Predictions of a model fitted to DFT for known or invented materials (not calculations).

With ML-r²SCAN+rVV10 with HSE06 band edges, we obtain for P4/nmm NdOCl(001) on Fm-3m GeTe(100) (remark: 4f levels left out) a valence-band edge of NdOCl above that of GeTe of -3.60 eV. Calculations on P₇₅Si₁₆As₉ glass with ML-r2SCAN (remark: a learned potential made the glass) yield an energy of formation of -0.04 eV per atom. With ML-r2SCAN, we obtain for Na and N on each other's sites in NaW₂N₃ in No. 83 (charge: 0) a formation energy of a close antisite pair of 5.85 eV. Calculations on As₂P₂S₅O₅ in No. 9 with ML-r²SCAN+D4 yield a B0 of 10.5 GPa. With an ML model of a dielectric-dependent hybrid + spin-orbit coupling, we obtain for the junction between KNbO₃ and AgNbO₃ (substrate: AgSbO₃(001)) (remark: this method failed a lab check) a valence-band edge of KNbO₃ above that of AgNbO₃ of -0.82 eV. With ML-r2SCAN, we obtain for the Ni₃Ti/amorphous Al₂O₃ interface, with 4.5 O/nm² at the interface (remark: a learned potential made the glass; this method failed a lab check) an EWF of 4.69 eV. Calculations on the Al (100)/monolayer BiOCl junction with ML-r²SCAN+rVV10 yield an unrelaxed separation energy per unit area of 0.23 J/m2. Calculations on a Cu-on-Zn antisite defect in Cu₂ZnTeS₄ in No. 121 with ML-r²SCAN with HSE06 band edges (remark: further charges may be stable) yield an acceptor ionization energy (1-/0) of 0.28 eV.